Approximate values: calculated results with some random noise added.

Evaluating the complex binding energy for Si_Y• + Zr_Y• ⇌ (Si_Y-Zr_Y)•• (energy released on pairing) for Si on Y's site next to Zr on Y's site in cubic Y2O3 (Ia-3) with approximate DFT-r2SCAN gives about 0.30 eV.
Approximate DFT-r2SCAN predicts the complex binding energy for Ge_Si× + Crᵢ• ⇌ (Ge_Si-Crᵢ)• (energy released on pairing) for a defect pair of substitutional Ge and a Cr interstitial defect in Si to be about 0.1 eV.
If you need the complex binding energy for Al_Ga× + v_Ga′′′ ⇌ (Al_Ga-v_Ga)′′′ (energy released on pairing) for a defect pair of Al on the Ga site and a missing Ga atom in InGaZnO₄ (P2/m, ordered alloy structure) (remark: Al_Ga–v_Ga can rearrange into a lower defect; v_Ga can rearrange into a lower defect), approximate DFT-r2SCAN gives 0.16 eV.
With approximate DFT-HSE06, the complex binding energy for Si_Al′ + Y_Al× ⇌ (Si_Al-Y_Al)′ (energy released on pairing) for a defect pair of Si on the Al site and Y on the Al site in alpha-Al₂O₃ is 0.85 eV.
Approximate DFT-r2SCAN predicts the complex binding energy for Si_Zr× + Ti_Zr× ⇌ (Si_Zr-Ti_Zr)× (energy released on pairing) for a defect pair of Si on the Zr site and Ti on the Zr site in monoclinic ZrO₂ (P2₁/c) to be -0.10 eV.
Q: What is the approximate DFT-HSE06 complex binding energy for Fermi level at the conduction band minimum (energy released on pairing) for a defect pair of Cl on the O site and N on the O site in monoclinic ZrO₂ (P2₁/c)? A: 0.23 eV.
In this work, the complex binding energy for P_Si• + v_C× + e⁻ ⇌ (P_Si-v_C)× (energy released on pairing) for a defect pair of P on the Si site and a missing C atom in 3C-SiC (F-43m) at the approximate DFT-HSE06 level is about 0.38 eV.
What does approximate DFT-r2SCAN give for the complex binding energy for Cu_Ga′ + O_As• ⇌ (Cu_Ga-O_As)× (energy released on pairing) of Cu on Ga's site next to O on As's site in zinc-blende GaAs (F-43m)? 1.04 eV.
The complex binding energy for Fermi level at the valence band maximum (energy released on pairing) that approximate DFT-HSE06 assigns to a defect pair of Si on the In site and a missing As atom in CuAu-type InGaAs₂ (ordered alloy structure) is about -1.03 eV.
In the case of a defect pair of substitutional Pt and substitutional Sb in Si, the complex binding energy for Fermi level at the valence band maximum (energy released on pairing) from approximate DFT-HSE06 is -0.27 eV.
